Surrogate-model predictions

Compound  Case  Method  Binding energy associated with Co_i(0) + Mn_i(0) → Co_i–Mn_i(0) [eV]
silicon  Co_i-Mn_i complex  surrogate HSE06  0.75